# Learned estimates of DFT results (not simulated directly)

[ML-r²SCAN] LaNbO4 (lanthanum niobate) (P21/c), temperature: 300: isotropic average of the lattice thermal conductivity tensor at room temperature without isotopic disorder (phonon Boltzmann equation, r2SCAN meta-GGA) = 1.88 W/m-K
[ML-r²SCAN+rVV10] RbSb2S4 (P-1): isotropic average of the lattice thermal conductivity tensor at room temperature without isotopic disorder (phonon Boltzmann equation, r2SCAN meta-GGA) = 0.92 W/m-K
[ML-r²SCAN] CaSrY4O8 (Pmc21): isotropic average of the lattice thermal conductivity tensor at room temperature without isotopic disorder (phonon Boltzmann equation, r2SCAN meta-GGA) = 3.4 W/m-K
[ML-r²SCAN] silver titanium niobium oxide (AgTiNbO5) (P-1), temp. 300 K: κL (isotopically pure) = 1.81 W/m-K
[ML-r²SCAN+rVV10] cesium selenide (Cs2Se3) (Pnma), temp. 300 K: κL (isotopically pure) = 0.45 W/m-K
[ML-r²SCAN] lithium silver oxide (LiAg3O2) (Ibam), temp. 300 K: κL (isotopically pure) = 2.52 W/m-K
[ML-r²SCAN+rVV10] SbBO3 (P21/c), temperature: 300: isotropic average of the lattice thermal conductivity tensor at room temperature without isotopic disorder (phonon Boltzmann equation, r2SCAN meta-GGA) = 2.05 W/m-K
[ML-r²SCAN+rVV10] GeS2Sr2Te2 (P21/m), temp. 300 K: κL (isotopically pure) = 0.92 W/m-K
[ML-r²SCAN] gadolinium indium sulfide (Gd2InS5) (Pbam), temp. 300 K: κL (isotopically pure) = 2.73 W/m-K
[ML-r²SCAN] Bi2ClHoO4 (P4/mmm), temp. 300 K: κL (isotopically pure) = 6.7 W/m-K
[ML-r²SCAN] CuSc3O5 (C2/m), at 300 K: κL (isotopically pure) = 7.4 W/m-K
[ML-r²SCAN] potassium tin arsenide (KSnAs) (R3m), temperature: 300: isotropic average of the lattice thermal conductivity tensor at room temperature without isotopic disorder (phonon Boltzmann equation, r2SCAN meta-GGA) = 3.4 W/m-K
[ML-r²SCAN] BaMgF4 (barium magnesium fluoride) (P21/c), temp. 300 K: κL (isotopically pure) = 1.66 W/m-K
[ML-r²SCAN] Al15Ga7Cu7IrO38 (P-3m1), temperature: 300: isotropic average of the lattice thermal conductivity tensor at room temperature without isotopic disorder (phonon Boltzmann equation, r2SCAN meta-GGA) = 14.1 W/m-K
[ML-r²SCAN+rVV10] sodium lanthanum bismuth sulfide (Na3LaBi2S6) (C2/m), temp. 300 K: κL (isotopically pure) = 1.44 W/m-K
[ML-r²SCAN] B2O3 (R-3c), at 300 K: κL (isotopically pure) = 24.9 W/m-K
[ML-r²SCAN] C24H32O5 (P1), temperature: 300: isotropic average of the lattice thermal conductivity tensor at room temperature without isotopic disorder (phonon Boltzmann equation, r2SCAN meta-GGA) = 1.22 W/m-K
[ML-r²SCAN+rVV10] IrNa2P5S13Sc2 (P-1), temp. 300 K: κL (isotopically pure) = 1.06 W/m-K
[ML-r²SCAN+rVV10] F3Ge3InSSe3 (P-1): isotropic average of the lattice thermal conductivity tensor at room temperature without isotopic disorder (phonon Boltzmann equation, r2SCAN meta-GGA) = 2.09 W/m-K
[ML-r²SCAN+U] AsGe2Li3Mn2O14Sb4 (P2/m), temp. 300 K: κL (isotopically pure) = 2.45 W/m-K
[ML-r²SCAN] cesium indium antimonide (Cs3InSb2) (C2/m): isotropic average of the lattice thermal conductivity tensor at room temperature without isotopic disorder (phonon Boltzmann equation, r2SCAN meta-GGA) = 0.275 W/m-K
[ML-r²SCAN] AsCaSeY (R3m), temperature: 300: isotropic average of the lattice thermal conductivity tensor at room temperature without isotopic disorder (phonon Boltzmann equation, r2SCAN meta-GGA) = 9.7 W/m-K
[ML-r²SCAN] AgCdHgSe12Sr2V3 (Ibca), temperature: 300: isotropic average of the lattice thermal conductivity tensor at room temperature without isotopic disorder (phonon Boltzmann equation, r2SCAN meta-GGA) = 0.37 W/m-K
[ML-r²SCAN+rVV10] barium calcium tin germanide (Ba2Ca2SnGe) (P21/c): isotropic average of the lattice thermal conductivity tensor at room temperature without isotopic disorder (phonon Boltzmann equation, r2SCAN meta-GGA) = 1.09 W/m-K